C10H10F6N2Am (Ibam) by ML-r2SCAN+rVV10 -> conduction-band effective mass 23.0 mₑ
Ca6Y2Hf3GeAt20 (Fm-3m) by ML-r2SCAN+rVV10 -> conduction-band effective mass 0.95 mₑ
YTa3N6 (P21/m) by ML-r2SCAN+rVV10 -> conduction-band effective mass 0.72 mₑ
CaCoMnO6 (Cm) by ML-r2SCAN+U -> conduction-band effective mass 8.9 mₑ
Na2BaSi2O6 (Fdd2) by ML-r2SCAN -> conduction-band effective mass 0.47 mₑ
K3SnBr6 (R-3) by ML-r2SCAN+rVV10 -> conduction-band effective mass 3.1 mₑ
ZnTi(SO4)3 (R3c) by ML-r2SCAN -> conduction-band effective mass 7.8 mₑ
Li2RuNbO6 (P-1) by ML-r2SCAN -> conduction-band effective mass 1.38 mₑ